Estimated by a model fitted to DFT

compound & space group & case & theory & remark & result \\
\hline
wurtzite GaN & - & hydrogen interstitial beside substitutional silver on the gallium sublattice & ML-predicted HSE06 & - & binding energy (positive if they attract) (Ag_Ga(0) + H_i(+1) → Ag_Ga–H_i(+1)) 0.87 eV \\
β-Si3N4 & P63/m & K-on-Si substitution in the first coordination shell of P on the Si sublattice & surrogate HSE06 & shallow levels aren't counted & transition level above valence band (-2/-4) 5.27 eV \\
zinc-blende BAs & - & mobile interstitial Sb, q = 0 & surrogate HSE06 & - & energy barrier for diffusion (excluding formation) 1.68 eV \\
In0.5Ga0.5As, with In and Ga in alternate (001) planes (the real alloy is mostly random) & - & S-on-As substitution with Cu on the In sublattice as its nearest neighbour & ML-estimated HSE06 & - & binding energy with the Fermi level at mid-gap 0.79 eV \\
wurtzite BeO & - & copper substituting for beryllium next to zirconium at a beryllium site & ML-predicted HSE06 & - & fixed-charge binding energy (q = -3) 0.23 eV \\
InGaZnO4 & P2/m & complex of a Se atom occupying an O site and Y on the Zn site, an ordered alloy & ML-estimated HSE06 & shallow levels aren't counted & energy of the +2/+1 transition above the valence band top 0.62 eV \\
rutile TiO2 & - & interstitially diffusing Y carrying total charge +3 & estimated r2SCAN & - & kinetic barrier to long-range diffusion 1.15 eV \\
cubic CaF2 & - & P on Ca's site next to interstitial N & ML-predicted HSE06 & shallow levels aren't counted & ε(0/-2) − E_V 6.88 eV \\
hafnon (HfSiO4) & - & La_Si-Mn_Hf pair & ML-estimated HSE06 & - & Fermi-level-dependent binding energy at the valence band's top -0.36 eV \\
monoclinic ZrO2 & - & K on Zr's site next to N on O's site & ML-HSE06 & shallow levels aren't counted & transition level below conduction band (+3/+2) 4.1 eV \\
ZB GaAs & - & nearest-neighbor pair of titanium in place of one gallium atom and lanthanum at a gallium site & surrogate HSE06 & shallow levels aren't counted & charge transition level (+1/0) below the conduction band minimum 0.61 eV \\
diamond & - & Cr_C with a neighbouring V_C carrying total charge -2 & ML-predicted r2SCAN & - & energy barrier for diffusion (excluding formation) 7.49 eV \\